Ti₈PdZn₃ (P4/mmm, #123)
functional: ML-r2SCAN
universal anisotropy index A^U: 2.43

GaGeTeAs (R3m, #160)
functional: ML-r2SCAN+rVV10
N(EF): 0.0340 per eV per atom

Sr₃TeO₆ (R3, #146)
functional: ML-r2SCAN
mh* along c: 5.8 m0

Cs3K2SbTe3Se12 (Cm)
functional: ML-r2SCAN+rVV10
effective hole mass for density of states calculations: 2.20 m0

Pu₄CoIrRu (R3̄m, #166)
functional: ML-r2SCAN
B/G: 3.23

K₄TiO₄ (P1̄, #2), at 300 kelvin
functional: ML-r2SCAN
thermal-conductivity-weighted median phonon lifetime: 3.48 ps

La₂Ni₃PdSb₄ (P4̄m2, #115)
functional: ML-r2SCAN
imaginary part of the dielectric constant due to interband transitions at 5 eV: 8.9

KMnBr3 (Pnma)
functional: ML-r2SCAN+U
B/G: 1.88

Ho2ScO4Br (C2/m)
functional: ML-r2SCAN+rVV10 shifted to the HSE06 gap
refractive index at 589 nm: 2.00

LaZrSc₆Sn₃Pd₄ (P4/nmm, #129)
functional: ML-r2SCAN
average imaginary part of the interband relative permittivity (800–2500 nm): 29.8

monoclinic double perovskite La₂MgHfO₆
functional: ML-r2SCAN shifted to the HSE06 gap
predicted absorption onset energy minus bandgap: 0.126 eV

Heusler YPd₂Sb
functional: ML-r2SCAN
Debye characteristic temperature from the first moment of the phonon spectrum: 191 K